{"formula": "Al3CrO6", "sg": "R3", "xc": "ML-r2SCAN, with HSE06's ε∞", "total (electronic + ionic) dielectric constant": 10.0}